formula  method  result
GaAs/Al0.375Ga0.625P on GaAs(001)  ML-HSE06 + SOC  estimated bandgap of Al₀.₃₇₅Ga₀.₆₂₅P 1.8 eV
interface of Zn₀.₃₇₅Cd₀.₆₂₅S₀.₆₈₇₅Te₀.₃₁₂₅ with GaAs₀.₈₇₅Sb₀.₁₂₅, strained to GaSb (001)  ML-HSE06 + SOC  estimated bandgap of GaAs₀.₈₇₅Sb₀.₁₂₅ 0.28 eV